Note: every value here is a machine-learned estimate of the named method's result; none was calculated or measured. Some random noise has been added.

With the estimated r2SCAN+rVV10 functional, the relaxed adhesion energy (work per area to split the interface, minimized over which surface keeps the impurity) for the Ta(110)/Ti-ended 211 MAX-type Ti2AlN(0001) junction incorporating a sheet density of 9.2e14 S atoms per cm² (remark: this method has passed no lab check, and failed one on pairs that react) works out to 2.7 J/m2.
For reference, the estimated HSE06 defect-defect binding energy for the Ni interstitial and a single Hf atom replacing B side by side in cubic BN (remark: all defects neutral) is 1.63 eV.
Note that the estimated r2SCAN relaxed adhesion energy (work per area to split the interface, minimized over which surface keeps the impurity) for the Ta(110)/ZrN(001) (rock salt structure) interface with 8.6 atoms/nm² of P (remark: not checked against measurements) is about 1.50 J/m².
Entry for Be at a site normally held by Cu next to an extra Li atom between lattice sites in Cu2O: estimated HSE06 binding energy (cost of moving the two defects far apart, all species neutral) = about 0.94 eV.
For TiN(001) on Al-ended 211 MAX-type V2AlC(0001) with an amount of P equivalent to 0.55 ML trapped beneath the film (remark: not checked against measurements), we find the estimated r2SCAN impurity-modified work of separation to be about 1.2 J/m².
